Surrogate-model predictions for materials that may not exist (not calculations):

1. melt-quenched amorphous Ge–Si–Te–Se (43 at.% Ge, 14 at.% Si, 17 at.% Te and 26 at.% Se): ML-HSE06 hybrid DFT (remark: a learned potential made the glass) predicted band gap excluding tail states 1.57 eV